Properties predicted by machine learning (not calculations):

ML-DFT (r2SCAN) predicts that WZrSrO6 (P-31c, trigonal) has a CB1–CB2 separation of 0.01 eV.
ML-DFT (r2SCAN) gives Ni4Ti2ZrSb4 (I-42m, tetragonal) a CB1–CB2 separation of 0.00 eV.
ML-r2SCAN+rVV10 gives AsBO3 (P21/c, monoclinic) a CB1–CB2 separation of 0.08 eV.
ML-DFT (r2SCAN) gives Mn3B4O9 (P21/c, monoclinic) a CB1–CB2 separation of 0.80 eV.
ML-DFT (r2SCAN) predicts that In3Tl2CsF12 (R-3m, rhombohedral) has a CB1–CB2 separation of 1.61 eV.
ML-r2SCAN+rVV10 predicts that lanthanum sulfide chloride (LaSCl) (Pnma, orthorhombic) has a CB1–CB2 separation of 0.32 eV.
ML-DFT (r2SCAN) gives BaNaPS4 (P21/m, monoclinic) a CB1–CB2 separation of 0.59 eV.
ML-DFT (r2SCAN) predicts that CsInS2O8 (C2/m, monoclinic) has a CB1–CB2 separation of 2.10 eV.
ML-DFT (r2SCAN) gives CuAgCs2F8 (P-1, triclinic) a CB1–CB2 separation of 0.51 eV.
ML-DFT (r2SCAN) gives Ba2CaHgF8 (C2/m) a CB1–CB2 separation of 3.35 eV.
ML-r2SCAN+rVV10 predicts that ordered Sr2MgSbAs0.5P0.5 (Cmc21, orthorhombic) has a CB1–CB2 separation of 0.28 eV.
ML-r2SCAN+rVV10 predicts that CsAsTe2 (C2/c) has a CB1–CB2 separation of 0.12 eV.
ML-r2SCAN+rVV10 gives HgAg2SCl2 (Cmc21, orthorhombic) a CB1–CB2 separation of 1.09 eV.
ML-r2SCAN+rVV10 predicts that In2HfGeTe6 (P-3) has a CB1–CB2 separation of 0.25 eV.
ML-DFT (r2SCAN) predicts that AlLaLiSi2O8 (P21/c, monoclinic) has a CB1–CB2 separation of 0.02 eV.
ML-r2SCAN+rVV10 predicts that Mo2GaLiO8 (P-1, triclinic) has a CB1–CB2 separation of 0.06 eV.
ML-r2SCAN+rVV10 predicts that Ba4GeP4 (P-43n) has a CB1–CB2 separation of 0.02 eV.
ML-DFT (r2SCAN) gives InAc3S6 (Pnnm, orthorhombic) a CB1–CB2 separation of 0.21 eV.
ML-DFT (r2SCAN) gives Hg3RbF7 (C2/m, monoclinic) a CB1–CB2 separation of 2.80 eV.
ML-r2SCAN+rVV10 predicts that C4H10N2 (P21/c, monoclinic) has a CB1–CB2 separation of 0.10 eV.
ML-DFT (r2SCAN) predicts that SrBa2CsSbO6 (P-1, triclinic) has a CB1–CB2 separation of 0.72 eV.
ML-DFT (r2SCAN) gives GaNa2TeO4F3 (Imma, orthorhombic) a CB1–CB2 separation of 2.94 eV.
ML-r2SCAN+rVV10 predicts that C12H30Cl3CoO6 (R-3, rhombohedral) has a CB1–CB2 separation of 0.06 eV.
ML-DFT (r2SCAN) predicts that Zn2TaN3 (Cmc21) has a CB1–CB2 separation of 0.67 eV.